ML-r2SCAN+rVV10 with HSE06 band edges predicts that the titanium dioxide (112) (I41/amd)/ScAlN2(100) [wurtzite (11-20)] interface has a barrier height for holes going from TiO2 to ScAlN2 of -1.61 eV.
ML-r2SCAN+rVV10 gives Ag2BeSiSe4 (Pm) a hole effective mass of 0.61 m0.